* Mn6C (P21/m): ML-DFT-r2SCAN energy of the lowest non-ferromagnetic order relative to the ferromagnetic state -191 meV per magnetic atom